Surrogate-model predictions

When a cubic ZnTe (110)/cubic NbFeSb (110) stack is calculated with estimated r2SCAN+rVV10, the ideal work of separation is 1.99 J m⁻².
When Fm-3m LiF(100) on Cmcm TlI(111) is calculated with estimated r2SCAN+rVV10, the ideal work of separation is 0.22 J m⁻².
When a cubic Al (110)/tetragonal CuInSe2 (110) stack is calculated with estimated r2SCAN+rVV10 (remark: this method failed a lab check: work of separation), the ideal work of separation is 1.01 J m⁻².
We ran estimated r2SCAN+rVV10 on a cubic LaPd3 (100)/orthorhombic PtGe2 (010) stack and found that its ideal work of separation is 3.05 J m⁻².
We ran estimated r2SCAN+rVV10 on a hexagonal V2GaC (0001)/hexagonal Co (10-11) stack and found that its ideal work of separation is 5.24 J m⁻².
When P21212 Pd7Se4(010) on Pm-3m FeNi3(100) is calculated with estimated r2SCAN+rVV10, the ideal work of separation is 2.95 J m⁻².
We ran estimated r2SCAN+rVV10 on a cubic K3OI (100)/tetragonal BaSe3 (001) stack and found that its ideal work of separation is 0.64 J m⁻².
We ran estimated r2SCAN+rVV10 on an orthorhombic YCuS2 (100)/GaSe (0001) (P-6m2) stack and found that its ideal work of separation is 0.27 J m⁻².
When a rhombohedral B6O (0001)/tetragonal ZnF2 (101) stack is calculated with estimated r2SCAN+rVV10, the ideal work of separation is 2.41 J m⁻².
We ran estimated r2SCAN+rVV10 on Im-3m Na(100) on Fm-3m YSb(100) and found that its ideal work of separation is 0.61 J m⁻².
We ran estimated r2SCAN+rVV10 on an orthorhombic Y3Ge5 (001)/rhombohedral RbDyO2 (0001) stack (remark: this method failed a lab check: work of separation) and found that its ideal work of separation is 0.35 J m⁻².
When an orthorhombic HfGe2 (010)/hexagonal Ho (10-10) stack is calculated with estimated r2SCAN+rVV10, the ideal work of separation is 3.27 J m⁻².
We ran estimated r2SCAN+rVV10 on a rhombohedral Sr3V2O8 (0001)/cubic ZrO2 (111) stack and found that its ideal work of separation is 0.51 J m⁻².
We ran estimated r2SCAN+rVV10 on a TiO2 (110) (P42/mnm)/orthorhombic Rb2S3 (110) stack and found that its ideal work of separation is 0.43 J m⁻².
When a cubic Co2FeAl (110)/orthorhombic Pd2B (101) stack is calculated with estimated r2SCAN+rVV10, the ideal work of separation is 3.62 J m⁻².
When a cubic LaRh2 (110)/hexagonal Ti2AlN (0001) stack is calculated with estimated r2SCAN+rVV10, the ideal work of separation is 4.45 J m⁻².
When a tetragonal TiH2 (112)/cubic SiGe (110) stack is calculated with estimated r2SCAN+rVV10 (remark: this method failed a lab check: work of separation), the ideal work of separation is 1.93 J m⁻².
We ran estimated r2SCAN+rVV10 on R-3m HgIn(10-14) on P63mc ZnS(10-10) [4H polytype] (remark: this method failed a lab check: work of separation) and found that its ideal work of separation is 0.8 J m⁻².
When a cubic Ir3Ge7 (110)/tetragonal CuAlTe2 (110) stack is calculated with estimated r2SCAN+rVV10 (remark: this method failed a lab check: work of separation), the ideal work of separation is 1.54 J m⁻².
When P6/mmm YSi2(10-11) on R3m InSe(0001) is calculated with estimated r2SCAN+rVV10 (remark: this method failed a lab check: work of separation), the ideal work of separation is 0.3 J m⁻².
We ran estimated r2SCAN+rVV10 on a cubic Cu (110)/cubic Ti3AlC (100) stack and found that its ideal work of separation is 3.23 J m⁻².
When a tetragonal Ta2B (001)/tetragonal Ba2ZrO4 (001) stack is calculated with estimated r2SCAN+rVV10 (remark: this method failed a lab check: work of separation), the ideal work of separation is 1.19 J m⁻².
We ran estimated r2SCAN+rVV10 on a tetragonal BaNb4O6 (001)/cubic HfN (100) stack and found that its ideal work of separation is 1.94 J m⁻².
We ran estimated r2SCAN+rVV10 on a tetragonal ZrSiS (001)/rhombohedral Sb2Te2Se (0001) stack (remark: this method failed a lab check: work of separation) and found that its ideal work of separation is 0.31 J m⁻².
We ran estimated r2SCAN+rVV10 on a tetragonal Sn (101)/monoclinic ScNbO4 (110) stack (remark: this method failed a lab check: work of separation) and found that its ideal work of separation is 0.44 J m⁻².
When a tetragonal SrMoO4 (001)/orthorhombic LaCrO3 (001) stack is calculated with estimated r2SCAN+rVV10, the ideal work of separation is 1.01 J m⁻².
When a cubic La (111)/hexagonal Dy (10-11) stack is calculated with estimated r2SCAN+rVV10, the ideal work of separation is 1.91 J m⁻².
When an orthorhombic PtGe (101)/cubic PbF2 (111) stack is calculated with estimated r2SCAN+rVV10 (remark: this method failed a lab check: work of separation), the ideal work of separation is 0.57 J m⁻².
We ran estimated r2SCAN+rVV10 on Fm-3m NiSi2(111) on Pa-3 MgSe2(100) (remark: this method failed a lab check: work of separation) and found that its ideal work of separation is 0.67 J m⁻².
When a rhombohedral B13C2 (0001)/cubic Pd3Sn (111) stack is calculated with estimated r2SCAN+rVV10, the ideal work of separation is 3.41 J m⁻².
When a monoclinic TaAs2 (20-1)/hexagonal PrBr3 (10-10) stack is calculated with estimated r2SCAN+rVV10 (remark: this method failed a lab check: work of separation), the ideal work of separation is 0.29 J m⁻².
We ran estimated r2SCAN+rVV10 on a tetragonal AcOCl (001)/cubic SrF2 (110) stack and found that its ideal work of separation is 0.46 J m⁻².